intermetallic Mg8Sn3Ga2 in R-3m
functional: ML-r2SCAN
optical reflectivity R at 450 nm: 67.0 %

CaZn2In2 in I4/mmm
functional: ML-r2SCAN
optical reflectivity R at 450 nm: 60.6 %

Au8Ag4Zn3Ca10Sr5 in P4/mmm
functional: ML-r2SCAN
optical reflectivity R at 450 nm: 61.8 %

intermetallic RhNb3 in P63/mmc
functional: ML-r2SCAN
optical reflectivity R at 450 nm: 63.2 %

Al10V3C3 (aluminum vanadium carbide) in P4/mmm
functional: ML-r2SCAN
optical reflectivity R at 450 nm: 49.3 %

intermetallic Zr3Ni2RhGa3 in P-62m
functional: ML-r2SCAN
optical reflectivity R at 450 nm: 53.6 %

Sn5Fe3Ga3Zr3Y3 in Pnma
functional: ML-r2SCAN
optical reflectivity R at 450 nm: 46.8 %

Sn10AlNb5ScBa2 in P-31c
functional: ML-r2SCAN
optical reflectivity R at 450 nm: 48.8 %

intermetallic Zn5Mo in Cmmm
functional: ML-r2SCAN
optical reflectivity R at 450 nm: 52.9 %

intermetallic Y5Co4Rh in P4/mmm
functional: ML-r2SCAN
optical reflectivity R at 450 nm: 47.7 %

Nb4AgZnC2 (niobium silver zinc carbide) in P-6m2
functional: ML-r2SCAN
optical reflectivity R at 450 nm: 48.5 %

intermetallic Ta6ZrIn in P4/mmm
functional: ML-r2SCAN
optical reflectivity R at 450 nm: 49.5 %